Values estimated by a neural network (not simulated directly)

formula, theory, remark, result
"junction between In0.625Ga0.375As0.8125P0.1875 and InxGa1−xAs (x = 0.625), coherently strained to (001)-oriented In0.25Al0.75As0.75Sb0.25", ML-HSE06 with spin–orbit coupling, this method failed a lab check, valence band offset ΔE_v (positive if lower in In0.625Ga0.375As) -0.08 eV
"junction between In0.125Ga0.875P0.9375Sb0.0625 and AlAs0.125P0.4375Sb0.4375, coherently strained to (110)-oriented GaAs", ML-HSE06 with spin–orbit coupling, this method failed a lab check, valence band offset ΔE_v (positive if lower in AlAs0.125P0.4375Sb0.4375) -0.24 eV
"junction between Ge1−xSnx (x = 0.03125) and GaAs1−xSbx (x = 0.5625), coherently strained to (001)-oriented MgS0.9375Te0.0625", ML-HSE06 with spin–orbit coupling, this method failed a lab check, valence band offset ΔE_v (positive if lower in GaAs0.4375Sb0.5625) 0.01 eV
"junction between InxGa1−xAs (x = 0.75) and GaSb, coherently strained to (001)-oriented GaAs", ML-HSE06 with spin–orbit coupling, this method failed a lab check, valence band offset ΔE_v (positive if lower in GaSb) -0.85 eV
"junction between ZnxCd1−xS (x = 0.5625) and AlxGa1−xAs (x = 0.3125), coherently strained to (001)-oriented Si0.25Ge0.75", ML-HSE06 with spin–orbit coupling, this method failed a lab check, valence band offset ΔE_v (positive if lower in Al0.3125Ga0.6875As) -1.36 eV
GaAs0.625P0.375/Si0.0625Ge0.90625Sn0.03125 on Ge(110), ML-HSE06 with spin–orbit coupling, this method failed a lab check, valence band offset ΔE_v (positive if lower in Si0.0625Ge0.90625Sn0.03125) -0.73 eV
GaAs0.1875Sb0.8125/In0.4375Al0.5625As0.5625Sb0.4375 on InAs(001), ML-HSE06 with spin–orbit coupling, this method failed a lab check, valence band offset ΔE_v (positive if lower in In0.4375Al0.5625As0.5625Sb0.4375) 0.49 eV
In0.75Al0.25As/In0.0625Al0.3125Ga0.625Sb on GaSb(001), ML-HSE06 with spin–orbit coupling, this method failed a lab check, valence band offset ΔE_v (positive if lower in In0.0625Al0.3125Ga0.625Sb) -0.54 eV
"junction between Ge and Si1−xGex (x = 0.96875), coherently strained to (001)-oriented GaAs", ML-HSE06 with spin–orbit coupling, this method failed a lab check, valence band offset ΔE_v (positive if lower in Si0.03125Ge0.96875) 0.02 eV
Al0.6875Ga0.3125As0.1875Sb0.8125/Al0.125Ga0.875Sb on GaSb(001), ML-HSE06 with spin–orbit coupling, this method failed a lab check, valence band offset ΔE_v (positive if lower in Al0.125Ga0.875Sb) -0.32 eV
"junction between InxAl1−xN (x = 0.0625) and GaN, coherently strained to (0001)-oriented Al0.5Ga0.5N", ML-HSE06 with spin–orbit coupling, this method failed a lab check, valence band offset ΔE_v (positive if lower in GaN) -0.65 eV
In0.125Ga0.875As/GaP on GaP0.875Sb0.125(001), ML-HSE06 with spin–orbit coupling, this method failed a lab check, valence band offset ΔE_v (positive if lower in GaP) 0.62 eV
"junction between AlP1−xSbx (x = 0.4375) and CdxMg1−xS (x = 0.125), coherently strained to (001)-oriented GaAs", ML-HSE06 with spin–orbit coupling, this method failed a lab check, valence band offset ΔE_v (positive if lower in Cd0.125Mg0.875S) 2.47 eV
"junction between MgS and InxGa1−xP (x = 0.4375), coherently strained to (001)-oriented GaAs", ML-HSE06 with spin–orbit coupling, this method failed a lab check, valence band offset ΔE_v (positive if lower in In0.4375Ga0.5625P) -2.06 eV
"junction between InAs and InxGa1−xP (x = 0.8125), coherently strained to (001)-oriented InP", ML-HSE06 with spin–orbit coupling, this method failed a lab check, valence band offset ΔE_v (positive if lower in In0.8125Ga0.1875P) 0.52 eV
"junction between AlP1−xSbx (x = 0.125) and MgS, coherently strained to (001)-oriented Si0.75Ge0.25", ML-HSE06 with spin–orbit coupling, this method failed a lab check, valence band offset ΔE_v (positive if lower in MgS) 2.19 eV